# Surrogate-model predictions for materials that may not exist

ML-r²SCAN+rVV10 with HSE06 band edges predicts that 1L-WS2 supported on hafnium nitride (100) (remark: this method failed a lab check) has an electron barrier of 0.29 eV.

ML-r²SCAN+rVV10 with HSE06 band edges predicts that monolayer PtTe2 on VTe2 (remark: this method failed a lab check) has an electron barrier of 0.75 eV.

ML-r²SCAN+rVV10 with HSE06 band edges predicts that 1L-PtSe2 supported on tantalum diselenide (remark: this method failed a lab check) has an electron barrier of 1.29 eV.

ML-r²SCAN+rVV10 with HSE06 band edges predicts that monolayer SnS on TaC(100) (remark: this method failed a lab check) has an electron barrier of 0.54 eV.

ML-r²SCAN+rVV10 with HSE06 band edges gives 1L-Bi2Te3 supported on PtTe (remark: this method failed a lab check) an electron barrier of -0.27 eV.

ML-r²SCAN+rVV10 with HSE06 band edges gives 1L-SnO supported on Ti3C2Cl2 (remark: this method failed a lab check) an electron barrier of 2.50 eV.

ML-r²SCAN+rVV10 with HSE06 band edges gives 1L-arsenene supported on vanadium ditelluride (remark: this method failed a lab check) an electron barrier of 1.19 eV.

ML-r²SCAN+rVV10 with HSE06 band edges predicts that 1L-WSSe (S side down) supported on gold (111) (remark: this method failed a lab check) has an electron barrier of 0.62 eV.

ML-r²SCAN+rVV10 with HSE06 band edges predicts that 1L-GeS supported on ruthenium dioxide (110) (remark: this method failed a lab check) has an electron barrier of 1.50 eV.

ML-r²SCAN+rVV10 with HSE06 band edges predicts that monolayer Sb2Te3 on Ni(100) (remark: this method failed a lab check) has an electron barrier of -0.18 eV.

ML-r²SCAN+rVV10 with HSE06 band edges predicts that monolayer WSe2 on CoSi2(111) (remark: this method failed a lab check) has an electron barrier of 1.49 eV.

ML-r²SCAN+rVV10 with HSE06 band edges predicts that monolayer HfS2 on Re(0001) (remark: this method failed a lab check) has an electron barrier of 0.32 eV.

ML-r²SCAN+rVV10 with HSE06 band edges gives 1L-MoSi2N4 supported on niobium disulfide (remark: this method failed a lab check) an electron barrier of 2.00 eV.

ML-r²SCAN+rVV10 with HSE06 band edges predicts that 1L-Sb2Te3 supported on arsenic (01-12) (remark: this method failed a lab check) has an electron barrier of -0.04 eV.

ML-r²SCAN+rVV10 with HSE06 band edges predicts that monolayer ZrSe2 on ZrSiTe (remark: this method failed a lab check) has an electron barrier of 0.28 eV.

ML-r²SCAN+rVV10 with HSE06 band edges predicts that 1L-HfSe2 supported on cobalt (0001) (remark: this method failed a lab check) has an electron barrier of 0.20 eV.

ML-r²SCAN+rVV10 with HSE06 band edges predicts that 1L-MoSe2 supported on bismuth (0001) (remark: this method failed a lab check) has an electron barrier of 0.30 eV.

ML-r²SCAN+rVV10 with HSE06 band edges predicts that 1L-Bi2Se3 supported on scandium (0001) (remark: this method failed a lab check) has an electron barrier of -0.56 eV.

ML-r²SCAN+rVV10 with HSE06 band edges predicts that 1L-SnS supported on titanium (0001) (remark: this method failed a lab check) has an electron barrier of 1.06 eV.

ML-r²SCAN+rVV10 with HSE06 band edges predicts that 1L-MoSSe (Se side down) supported on iridium (111) (remark: this method failed a lab check) has an electron barrier of 1.02 eV.

ML-r²SCAN+rVV10 with HSE06 band edges gives monolayer WSSe (S side down) on Td-WTe2 (remark: this method failed a lab check) an electron barrier of 0.59 eV.

ML-r²SCAN+rVV10 with HSE06 band edges gives 1L-PdS2 supported on zirconium ditelluride (remark: this method failed a lab check) an electron barrier of 0.99 eV.

ML-r²SCAN+rVV10 with HSE06 band edges gives 1L-MoSi2N4 supported on ruthenium (10-10) (remark: this method failed a lab check) an electron barrier of 0.13 eV.

ML-r²SCAN+rVV10 with HSE06 band edges gives 1L-SnO supported on hafnium ditelluride (remark: this method failed a lab check) an electron barrier of 2.63 eV.